Surrogate-model predictions

estimated HSE predicts that C on Si's site next to Se on N's site in beta-Si3N4 (space group P63/m) has a pair binding energy (positive means attraction) for Fermi level at the valence band maximum of 1.02 eV.
ML-estimated HSE gives the Mn–Ta complex (Mn_{Hf}–Ta_{Hf}) in ferroelectric orthorhombic hafnium oxide a pair binding energy (positive means attraction) for (Mn_{Hf}-Ta_{Hf})⁸⁻ from Mn_{Hf}³⁻ + Ta_{Hf}⁵⁻ of -1.43 eV.
ML-HSE gives S on C's site next to Te on C's site in 4H-SiC (space group P63mc) a pair binding energy (positive means attraction) for neutral defects of 0.2 eV.
ML-predicted HSE predicts that the F–Y complex (F_{S}–Y_{Mo}) in molybdenite (molybdenum disulfide) (space group P6_3/mmc) has a pair binding energy (positive means attraction) for neutral defects of 2.14 eV.
ML-estimated HSE gives Si on Al's site next to Sn on Al's site in alpha-Al2O3 (space group R-3c) a pair binding energy (positive means attraction) for Fermi level at the conduction band minimum of 0.44 eV.
ML-HSE gives the F–Zr complex (F_{O}–Zr_{Ga}) in IGZO (space group P2/m) (an ordered alloy) a pair binding energy (positive means attraction) for (F_{O}-Zr_{Ga})²⁺ from F_{O}⁺ + Zr_{Ga}⁺ of -0.3 eV.
estimated HSE gives the Na–Na complex (Na_{Zn}–Na_{Zn}) in wurtzite zinc oxide (space group P6_3mc) a pair binding energy (positive means attraction) for (Na_{Zn}-Na_{Zn})²⁻ from Na_{Zn}⁻ + Na_{Zn}⁻ of -0.56 eV.
surrogate HSE predicts that the Mo–vacancy complex (Mo_{Zr}–V_{Zr}) in monoclinic zirconia has a pair binding energy (positive means attraction) for (Mo_{Zr}-V_{Zr})²⁺ from Mo_{Zr}²⁺ + V_{Zr}⁰ of 0.14 eV.
ML-predicted HSE gives Pd on Si's site next to Sb on Si's site in diamond cubic Si (space group Fd-3m) a pair binding energy (positive means attraction) for (Pd_{Si}-Sb_{Si})⁺ from Pd_{Si}⁰ + Sb_{Si}⁺ of 0.23 eV.
ML-predicted HSE predicts that the Ta–Ti complex (Ta_{W}–Ti_{W}) in 2H-tungsten disulfide has a pair binding energy (positive means attraction) for (Ta_{W}-Ti_{W})²⁻ from Ta_{W}⁻ + Ti_{W}⁻ of -0.57 eV.
ML-predicted HSE gives the Cl–Na complex (Cl_{O}–Na_{i}) in rocksalt magnesium oxide a pair binding energy (positive means attraction) for (Cl_{O}-Na_{i})²⁺ from Cl_{O}⁺ + Na_{i}⁺ of -0.32 eV.
estimated HSE predicts that the Be–Te complex (Be_{Ga}–Te_{O}) in beta-gallium oxide (space group C2/m) has a pair binding energy (positive means attraction) for (Be_{Ga}-Te_{O})³⁺ from Be_{Ga}⁰ + Te_{O}³⁺ of 3.03 eV.
estimated HSE gives the Hf–Mn complex (Hf_{Ti}–Mn_{i}) in rutile (titanium dioxide) a pair binding energy (positive means attraction) for (Hf_{Ti}-Mn_{i})⁴⁺ from Hf_{Ti}⁰ + Mn_{i}⁴⁺ of 0.06 eV.
estimated HSE gives the As–Sn complex (As_{O}–Sn_{Si}) in low quartz (silica) a pair binding energy (positive means attraction) for (As_{O}-Sn_{Si})⁻ from As_{O}⁻ + Sn_{Si}⁰ of 1.04 eV.
ML-predicted HSE gives the Ca–Zr complex (Ca_{In}–Zr_{In}) in bixbyite indium oxide (space group Ia-3) a pair binding energy (positive means attraction) for (Ca_{In}-Zr_{In})⁺ from Ca_{In}⁰ + Zr_{In}⁺ of 0.25 eV.
estimated HSE gives the Nb–C complex (Nb_{Ga}–C_{i}) in hexagonal gallium nitride a pair binding energy (positive means attraction) for Fermi level at the conduction band minimum of 1.59 eV.
ML-estimated HSE predicts that the F–H complex (F_{i}–H_{i}) in diamond (carbon) has a pair binding energy (positive means attraction) for neutral defects of 4.17 eV.
ML-estimated HSE gives the Ge–Na complex (Ge_{Si}–Na_{i}) in hafnon (hafnium silicate) a pair binding energy (positive means attraction) for neutral defects of 1.07 eV.
surrogate HSE predicts that the Be–vacancy complex (Be_{Ge}–V_{Si}) in zincblende SiGe (an ordered alloy) has a pair binding energy (positive means attraction) for (Be_{Ge}-V_{Si})⁻ from Be_{Ge}²⁻ + V_{Si}⁺ of 1.03 eV.
ML-predicted HSE predicts that the Si–vacancy complex (Si_{W}–V_{W}) in 2H-tungsten diselenide has a pair binding energy (positive means attraction) for (Si_{W}-V_{W})⁻ from Si_{W}⁻ + V_{W}⁰ of 0.9 eV.
estimated HSE predicts that the W–Li complex (W_{Ga}–Li_{i}) in cubic gallium arsenide has a pair binding energy (positive means attraction) for (W_{Ga}-Li_{i})⁺ from W_{Ga}⁰ + Li_{i}⁺ of 0.19 eV.
ML-estimated HSE gives the vacancy–Ni complex (V_{N}–Ni_{i}) in cubic boron nitride a pair binding energy (positive means attraction) for (V_{N}-Ni_{i})⁺ from V_{N}⁺ + Ni_{i}⁰ of 2.82 eV.
ML-estimated HSE gives the Cu–Na complex (Cu_{i}–Na_{i}) in α-germanium a pair binding energy (positive means attraction) for Fermi level at the valence band maximum of -0.13 eV.